glassy Al0.98Si0.02O0.604N0.604 was studied in ML-r²SCAN with HSE06's shift (remark: a learned potential made the glass; this method failed a lab check), where its predicted Tauc gap equals 4.18 eV. glassy Ga11Te84Se5 was studied in ML-r²SCAN with HSE06's shift (remark: a learned potential made the glass; this method failed a lab check), where its predicted Tauc gap equals 0.57 eV. Within ML-r²SCAN with HSE06's shift, glassy 87.6CaO–12.4Y2O3 (mol%) (remark: a learned potential made the glass; this method failed a lab check) is found to have a predicted Tauc gap of 4.52 eV. Within ML-r²SCAN with HSE06's shift, glassy 61.3ZrO2–31.2HfO2–7.5Al2O3 (mol%) (remark: a learned potential made the glass; this method failed a lab check) is found to have a predicted Tauc gap of 5.23 eV. glassy 61.6Y2O3–17Lu2O3–21.4SiO2 (mol%) was studied in ML-r²SCAN with HSE06's shift (remark: a learned potential made the glass; this method failed a lab check), where its predicted Tauc gap equals 5.37 eV. glassy Sb23Ge11S66 was studied in ML-r²SCAN with HSE06's shift (remark: a learned potential made the glass; this method failed a lab check), where its predicted Tauc gap equals 2.14 eV. glassy Bi19Se62Te19 was studied in ML-r²SCAN with HSE06's shift (remark: a learned potential made the glass; this method failed a lab check), where its predicted Tauc gap equals 1.02 eV. glassy Ge32Si19Se29S20 was studied in ML-r²SCAN with HSE06's shift (remark: a learned potential made the glass; this method failed a lab check), where its predicted Tauc gap equals 1.16 eV. glassy 26.7Ta2O5–23.3Al2O3–16.7Nb2O5–33.3MgO (mol%) was studied in ML-r²SCAN with HSE06's shift (remark: a learned potential made the glass; this method failed a lab check), where its predicted Tauc gap equals 4.55 eV. amorphous Si39.9B3O2.9N54.3 was studied in ML-r²SCAN with HSE06's shift (remark: a learned potential made the glass; this method failed a lab check), where its predicted Tauc gap equals 4.46 eV. Within ML-r²SCAN with HSE06's shift, glassy 65HfO2–35SiO2 (mol%) (remark: a learned potential made the glass; this method failed a lab check) is found to have a predicted Tauc gap of 5.79 eV. glassy Ge22Sn6S55Te17 was studied in ML-r²SCAN with HSE06's shift (remark: a learned potential made the glass; this method failed a lab check), where its predicted Tauc gap equals 1.34 eV. Within ML-r²SCAN with HSE06's shift, glassy 62.3SiO2–19.8P2O5–18BaO (mol%) (remark: a learned potential made the glass; this method failed a lab check) is found to have a predicted Tauc gap of 7.08 eV. glassy 29La2O3–58.1HfO2–12.9SrO (mol%) was studied in ML-r²SCAN with HSE06's shift (remark: a learned potential made the glass; this method failed a lab check), where its predicted Tauc gap equals 5.37 eV. Within ML-r²SCAN with HSE06's shift, glassy 33.9Ta2O5–23.6Al2O3–42.5ZrO2 (mol%) (remark: a learned potential made the glass; this method failed a lab check) is found to have a predicted Tauc gap of 4.89 eV. Within ML-r²SCAN with HSE06's shift, glassy 40.3ZrO2–34HfO2–15.7Ta2O5–10.1La2O3 (mol%) (remark: a learned potential made the glass; this method failed a lab check) is found to have a predicted Tauc gap of 5.01 eV. Within ML-r²SCAN with HSE06's shift, glassy Si0.86La0.14O1.526N0.269 (remark: a learned potential made the glass; this method failed a lab check) is found to have a predicted Tauc gap of 5.73 eV. Within ML-r²SCAN with HSE06's shift, amorphous Ti63Hf28Cr9 oxide (remark: a learned potential made the glass; this method failed a lab check) is found to have a predicted Tauc gap of 4.00 eV. glassy Ti0.65Hf0.35O0.687N0.875 was studied in ML-r²SCAN with HSE06's shift (remark: a learned potential made the glass; this method failed a lab check), where its predicted Tauc gap equals 2.91 eV. Within ML-r²SCAN with HSE06's shift, amorphous Ge45Sb13Te42 (remark: a learned potential made the glass; this method failed a lab check) is found to have a predicted Tauc gap of 0.35 eV. Within ML-r²SCAN with HSE06's shift, glassy Sb26Hf6Se64S4 (remark: a learned potential made the glass; this method failed a lab check) is found to have a predicted Tauc gap of 1.30 eV. Within ML-r²SCAN with HSE06's shift, glassy As34Se21S45 (remark: a learned potential made the glass; this method failed a lab check) is found to have a predicted Tauc gap of 1.89 eV. glassy 64La2O3–36B2O3 (mol%) was studied in ML-r²SCAN with HSE06's shift (remark: a learned potential made the glass; this method failed a lab check), where its predicted Tauc gap equals 5.63 eV. Within ML-r²SCAN with HSE06's shift, amorphous Si29Te71 (remark: a learned potential made the glass; this method failed a lab check) is found to have a predicted Tauc gap of 1.12 eV.